Output of a DFT surrogate for real and hypothetical materials (not calculations):

Task: estimate the ML-DFT-r2SCAN result for Ga$_2$PdY$_2$ (#12).
Answer: interband ε2 (0.5 eV) 61

Task: estimate the ML-DFT-r2SCAN result for BaRh$_5$ (#65).
Answer: interband ε2 (0.5 eV) 125

Task: estimate the ML-DFT-r2SCAN result for PdSiSn$_2$Sr (#107).
Answer: interband ε2 (0.5 eV) 52

Task: estimate the ML-DFT-r2SCAN result for Al$_4$Ni$_3$Rh (#123).
Answer: interband ε2 (0.5 eV) 54